Estimated by a model fitted to DFT

compound	functional	remark	result
TiRu(111)/HfW2(100) stack	ML-estimated r2SCAN+rVV10	-	work of separation per unit area 5.1 J/m2
Fm-3m CaF2(111) on P4/nmm CaHI(001)	ML-estimated r2SCAN+rVV10	-	work of separation per unit area 0.2 J/m2
Zr5Si3(10-10)/HfB2(0001) stack	ML-estimated r2SCAN+rVV10	-	work of separation per unit area 5 J/m2
Sc(0001)/CaCO3(10−14)	ML-estimated r2SCAN+rVV10	this method failed a lab check: a work of adhesion's change between two substrates	interface separation energy 1.1 J/m2
Pnma Co2Si(100) on C2/c BiVO4(010)	ML-estimated r2SCAN+rVV10	this method failed a lab check: work of separation	work of separation per unit area 1.9 J/m2
NbIr3(100)/CdCN2(11-20) stack	ML-estimated r2SCAN+rVV10	this method failed a lab check: work of separation	work of separation per unit area 2.1 J/m2
CuSe2(101)/Rb2CaH4(001) stack	ML-estimated r2SCAN+rVV10	this method failed a lab check: work of separation	work of separation per unit area 0.3 J/m2
NbP(103)/FePd(001) stack	ML-estimated r2SCAN+rVV10	-	work of separation per unit area 4.1 J/m2